Surrogate-model predictions

## cubic MgO (magnesium oxide) in Fm$\bar{3}$m, No. 225, niobium–selenium complex (Nb$_{Mg}$–Se$_{O}$)
estimated DFT-HSE06 results
remark: shallow levels aren't counted
trap level E$_t$ − E$_v$ (+/0): 5.26 eV

## 3C-silicon carbide, titanium–chromium complex (Ti$_{Si}$–Cr$_{i}$)
estimated DFT-HSE06 results
remark: shallow levels aren't counted
trap level E$_t$ − E$_v$ (2+/+): 0.96 eV

## c-boron nitride, tantalum–tantalum complex (Ta$_{B}$–Ta$_{B}$)
estimated DFT-HSE06 results
remark: shallow levels aren't counted
trap level E$_t$ − E$_v$ (0/-): 5.01 eV

## monoclinic HfO2 in P21/c, W on Hf's site next to interstitial Mn
ML-predicted DFT-HSE06 results
remark: shallow levels aren't counted
trap level E$_t$ − E$_v$ (-/2-): 5.01 eV

## monoclinic zirconia, sulfur–tin complex (S$_{O}$–Sn$_{Zr}$)
ML-estimated DFT-HSE06 results
remark: shallow levels aren't counted
trap level E$_t$ − E$_v$ (4+/2+): 1.48 eV

## β-silicon nitride in P6$_3$/m, No. 176, aluminum–gallium complex (Al$_{Si}$–Ga$_{Si}$)
surrogate DFT-HSE06 results
remark: shallow levels aren't counted
trap level E$_t$ − E$_v$ (0/-): 0.65 eV

## rhombohedral perovskite lanthanum aluminate, gallium–silicon complex (Ga$_{La}$–Si$_{Al}$)
ML-predicted DFT-HSE06 results
remark: shallow levels aren't counted
trap level E$_t$ − E$_v$ (+/-): 4.43 eV

## w-aluminum nitride, arsenic–tungsten complex (As$_{N}$–W$_{Al}$)
ML-DFT-HSE06 results
remark: shallow levels aren't counted
trap level E$_t$ − E$_v$ (-/2-): 5.32 eV